ML-DFT-r2SCAN predicts that GaMgPt2Ge2 (space group P-3m1, trigonal) has an absorptive part of the interband relative permittivity at 5 eV of 7.82.

ML-DFT-r2SCAN gives LaPtSb3 (space group Cmmm, orthorhombic) an absorptive part of the interband relative permittivity at 5 eV of 8.7.

ML-DFT-r2SCAN predicts that LuZn12 (space group I4/mmm, tetragonal) has an absorptive part of the interband relative permittivity at 5 eV of 4.11.

ML-DFT-r2SCAN predicts that LaAuRh2 (space group P4/mmm, tetragonal) has an absorptive part of the interband relative permittivity at 5 eV of 10.8.

ML-DFT-r2SCAN gives BaZrNi (space group P4/nmm) an absorptive part of the interband relative permittivity at 5 eV of 4.93.

ML-DFT-r2SCAN predicts that La4Au3Zn (space group Pmm2) has an absorptive part of the interband relative permittivity at 5 eV of 6.63.

ML-DFT-r2SCAN predicts that In5Zn3 (space group P4/mmm, tetragonal) has an absorptive part of the interband relative permittivity at 5 eV of 0.98.

ML-r2SCAN+rVV10 predicts that BaZn2Sb2 (space group P-3m1, trigonal) has an absorptive part of the interband relative permittivity at 5 eV of 8.7.

ML-DFT-r2SCAN gives Zr3Ti2Si10Ni3Pd2 (space group Pbam, orthorhombic) an absorptive part of the interband relative permittivity at 5 eV of 11.8.

ML-DFT-r2SCAN gives Ir6PdAl (space group P4/nmm, tetragonal) an absorptive part of the interband relative permittivity at 5 eV of 6.77.

ML-r2SCAN+rVV10 gives Ba4Na2Am2Se7 (space group Cmmm, orthorhombic) an absorptive part of the interband relative permittivity at 5 eV of 5.99.

ML-DFT-r2SCAN predicts that Be4Sn8Sb3As5 (space group P4mm, tetragonal) has an absorptive part of the interband relative permittivity at 5 eV of 8.9.

ML-DFT-r2SCAN predicts that Ba2AgZnPb2 (space group P-6m2, hexagonal) has an absorptive part of the interband relative permittivity at 5 eV of 5.54.

ML-DFT-r2SCAN gives ZrCoSn (space group P4/nmm, tetragonal) an absorptive part of the interband relative permittivity at 5 eV of 10.3.

ML-r2SCAN+rVV10 predicts that La5P4As (space group I4/mmm, tetragonal) has an absorptive part of the interband relative permittivity at 5 eV of 8.22.

ML-DFT-r2SCAN predicts that MnCoCuPt (space group F-43m) has an absorptive part of the interband relative permittivity at 5 eV of 6.89.

ML-DFT-r2SCAN gives Ca6Ag16As (space group Im-3m, cubic) an absorptive part of the interband relative permittivity at 5 eV of 3.98.

ML-DFT-r2SCAN predicts that Hf3Rh2Ga3 (space group P-62m) has an absorptive part of the interband relative permittivity at 5 eV of 10.5.

ML-r2SCAN+rVV10 gives Ba2HfAs3 (space group Cmcm, orthorhombic) an absorptive part of the interband relative permittivity at 5 eV of 8.38.

ML-DFT-r2SCAN predicts that V7Cd3Co2N7 (space group Ibam, orthorhombic) has an absorptive part of the interband relative permittivity at 5 eV of 7.95.

ML-DFT-r2SCAN gives Al3Fe4Ni9Pd7Rh3 (space group F-43m, cubic) an absorptive part of the interband relative permittivity at 5 eV of 5.71.

ML-DFT-r2SCAN predicts that TaSiAs (space group P4/nmm) has an absorptive part of the interband relative permittivity at 5 eV of 18.1.

ML-DFT-r2SCAN gives Sr2NiAuN (space group P4/mmm) an absorptive part of the interband relative permittivity at 5 eV of 3.84.

ML-DFT-r2SCAN predicts that Ba2Mg4ZnNi3 (space group I4mm, tetragonal) has an absorptive part of the interband relative permittivity at 5 eV of 2.56.